Values estimated by a neural network for possibly hypothetical materials (not calculations):

Calculations on Ga6Sc4O9 (P-1) with ML-r2SCAN yield a rigidity modulus of 46.3 GPa. With ML-r2SCAN, we obtain for a film of Co3Rh on a-SiO2 (remark: a learned potential made the glass; this method failed a lab check) a gate electrode EWF of 4.36 eV.